Approximate values: calculated results with some random noise added.

The barrier height Φ_Bp that approximate r²SCAN with HSE06 band edges assigns to largely disordered Ba on amorphous Al2O3 with 4.5 O/nm² between them (remark: a learned potential made the glass; doubtful) is 5.7 eV.
For the 3C-SiC–amorphous Hf0.9P0.1O2.05 interface (remark: a learned potential made the glass; this method failed its lab check), the valence band offset (VBO, barrier for holes) at the approximate r²SCAN with hybrid band edges level of theory is 1.51 eV.
The valence band offset (VBO, barrier for holes) obtained with approximate r²SCAN with hybrid band edges for the GaN–amorphous Al0.9Si0.1O0.94N0.4 interface (remark: a learned potential made the glass) is about -0.34 eV.
Method: approximate r²SCAN with HSE06 band edges; property: barrier height Φ_Bp; structure: Hf3Ca on amorphous Al2O3 (remark: a learned potential made the glass; doubtful); value: about 4.9 eV.
